Ti2Be3 (space group P4/nmm) by ML-DFT-r2SCAN => intraband plasma frequency 3.58 eV
In7Mg4Al (space group C2/m) by ML-DFT-r2SCAN => intraband plasma frequency 7.40 eV
Y7Co8Ni7SnAu (space group Imm2) by ML-DFT-r2SCAN => intraband plasma frequency 2.11 eV
ErCoGe (space group Pnma) by ML-DFT-r2SCAN => intraband plasma frequency 1.74 eV
Ti5Tc14N4O7 (space group Amm2) by ML-DFT-r2SCAN => r2SCAN plasma frequency 2.90 eV
ZrNb3Mn8 (space group Cm) by ML-DFT-r2SCAN => intraband plasma frequency 1.53 eV
Cd2BiPdO6 (space group R3) by ML-DFT-r2SCAN => intraband plasma frequency 1.29 eV
La2Al4V17Pt (space group P4mm) by ML-DFT-r2SCAN => intraband plasma frequency 2.08 eV
TiTc5N8 (space group P42/mmc) by ML-DFT-r2SCAN => r2SCAN plasma frequency 3.01 eV
Ba5Ga2In5 (space group C2/m) by ML-DFT-r2SCAN => intraband plasma frequency 2.34 eV
PtIn2 (space group C2/m) by ML-DFT-r2SCAN => intraband plasma frequency 5.65 eV
WPtAg (space group P4/nmm) by ML-DFT-r2SCAN => intraband plasma frequency 5.56 eV
Fe4ZnAsTe2 (space group P2/m) by ML-r²SCAN+rVV10 => intraband plasma frequency 2.10 eV
Zr3RuPd2 (space group C2) by ML-DFT-r2SCAN => intraband plasma frequency 2.97 eV
TaNi9Al2 (space group P4/mmm) by ML-DFT-r2SCAN => intraband plasma frequency 2.41 eV
Cs3CuF7 (space group P4/mbm) by ML-DFT-r2SCAN => intraband plasma frequency 0.40 eV
Sc4Hf3ZrP8 (space group R-3m) by ML-DFT-r2SCAN => intraband plasma frequency 5.05 eV
Ca3ZnAl (space group Cmcm) by ML-DFT-r2SCAN => intraband plasma frequency 3.83 eV
CuCoPt6 (space group P4/mmm) by ML-DFT-r2SCAN => intraband plasma frequency 5.75 eV
La12Cu5In (space group Immm) by ML-DFT-r2SCAN => intraband plasma frequency 1.81 eV
MnCoPtZn (space group F-43m) by ML-DFT-r2SCAN => intraband plasma frequency 4.43 eV
RhCuZnGa (space group F-43m) by ML-DFT-r2SCAN => intraband plasma frequency 7.54 eV
La7Ag3N2 (space group Cmmm) by ML-DFT-r2SCAN => intraband plasma frequency 2.90 eV
CaZn4Ga (space group Pmma) by ML-DFT-r2SCAN => intraband plasma frequency 4.93 eV